Rough figures, taken from calculations and perturbed at random.

Approximate HSE06 predicts the pairing energy (isolated defects minus complex) for neutral pair from neutral constituents for N_{O}–Ga_{Al} in theta-Al2O3 to be about 0.4 eV.
Our approximate HSE06 estimate of the barrier to long-range migration in three dimensions for As migration by the interstitial mechanism in ZnS (F-43m, zinc-blende, charge +1) is about 0.93 eV.
In the approximate r2SCAN description of indium substituted for germanium or silicon at the interface of Ge grown on Si(110) (1.59×10¹⁴ per cm²), the energy change on moving the impurity from bulk germanium to the interface is about 0.00 eV.
With approximate r2SCAN, the highest TS energy among impurity hops for zinc-vacancy-assisted migration of zinc-site calcium in ZnO (P63mc, wurtzite, q = -2) is 0.2 eV.
Within approximate r2SCAN, the energy change on moving the impurity from bulk germanium to the interface for the GaAs/Ge(001) heterojunction with Tl replacing an interfacial Ge atom (1.55×10¹⁴ per cm²) comes to about -0.65 eV.
Applied to FeB4/6H-SiC(000-1) (remark: this method failed its lab check), approximate r²SCAN with HSE06 band edges gives the barrier height ΦBn as 1.06 eV.
The predicted Em in the (0 0 1) plane for nitrogen-vacancy-assisted migration of nitrogen-site arsenic in BN (P63/mmc, hexagonal, q = +1), using approximate HSE06, is about 5.05 eV.
Within the approximate r²SCAN+rVV10 with HSE06 band edges approximation, the valence band offset Ev(CaF2) − Ev(Sr3V2O8) for the fluorite CaF2(110)/palmierite-type Sr3V2O8(01-12) interface takes the value -2.83 eV.
With approximate r²SCAN (VASP, relaxed, spin orbit: False), the E_seg (bulk → site) for the Si0.5Ge0.5/amorphous Ti0.50(Si,Ge)0.50 interface (sample 9) with Sb in place of Si at site 1 of layer 4 (neighboring atoms: 3 Ge and 1 Si) is about -0.34 eV.
Checked the approximate r²SCAN+rVV10 with HSE06 band edges valence band offset Ev(Cu3VS4) − Ev(Bi2SiO5) for the cubic Cu3VS4(100)/orthorhombic Bi2SiO5(100) interface and got 2.0 eV.
For interstitial chlorine diffusion in AlAs (F-43m, zinc-blende, q = +1), the barrier to long-range migration in three dimensions expected from approximate r2SCAN is about 2.02 eV.
Evaluating the valence band offset Ev(phosphorene) − Ev(WSTe) for the WSTe/phosphorene vdW heterojunction (remark: this method failed a lab check: barrier for holes) with approximate r²SCAN+rVV10 with HSE06 band edges gives about -0.50 eV.
At the approximate r2SCAN level, the conduction band offset Ec(AlAs) − Ec(GaAs) for the interface of AlAs on GaAs(001) is 0.38 eV.
Next is C on N's site next to interstitial O in β-Si3N4 (P63/m), where approximate HSE06 puts the metastable (-/2-) CTL above the VBM at 5.15 eV.
